Surrogate-model predictions

When hexagonal Tc(10-11) deposited on hexagonal Tb(10-10) is calculated with ML-estimated r2SCAN+rVV10, the interfacial work of separation is 3.9 J/m^2.
We ran ML-estimated r2SCAN+rVV10 on orthorhombic Ir2Si(010) deposited on cubic NbRh3(100) and found that its interfacial work of separation is 5.3 J/m^2.
When Ta(110) bonded to anatase-type TiO2(001) is calculated with ML-estimated r2SCAN+rVV10 (remark: this method failed a lab check: a work of adhesion's change between two substrates), the interfacial work of separation is 2.7 J/m^2.
When cubic LaMg2(110) deposited on hexagonal HfB2(10-11) is calculated with ML-estimated r2SCAN+rVV10, the interfacial work of separation is 2.8 J/m^2.
We ran ML-estimated r2SCAN+rVV10 on rhombohedral Pd20Te7(01-12) deposited on orthorhombic Cu2CdSiS4(010) (remark: this method failed a lab check: work of separation) and found that its interfacial work of separation is 0.9 J/m^2.
When La(111) on YF3(010) (β-YF3 structure) is calculated with ML-estimated r2SCAN+rVV10 (remark: this method failed a lab check: a work of adhesion's change between two substrates), the interfacial work of separation is 0.7 J/m^2.
We ran ML-estimated r2SCAN+rVV10 on I4/mmm Ba3In2O6(001) on I4/mmm K2MgH4(001) and found that its interfacial work of separation is 0.7 J/m^2.
We ran ML-estimated r2SCAN+rVV10 on Fm-3m Ag(100) on I213 Hg3S2Cl2(100) (remark: this method failed a lab check: work of separation) and found that its interfacial work of separation is 1.2 J/m^2.
When hexagonal Tc(0001) deposited on cubic SrMnO3(111) is calculated with ML-estimated r2SCAN+rVV10 (remark: this method failed a lab check: work of separation), the interfacial work of separation is 3 J/m^2.
When tetragonal Zr2Ni(211) deposited on cubic Co(111) is calculated with ML-estimated r2SCAN+rVV10, the interfacial work of separation is 4.2 J/m^2.
When orthorhombic Cu3Al(100) deposited on orthorhombic NiSb2(110) is calculated with ML-estimated r2SCAN+rVV10, the interfacial work of separation is 2.4 J/m^2.
We ran ML-estimated r2SCAN+rVV10 on orthorhombic Cu3Sn(100) deposited on trigonal TiTe2(0001) and found that its interfacial work of separation is 0.8 J/m^2.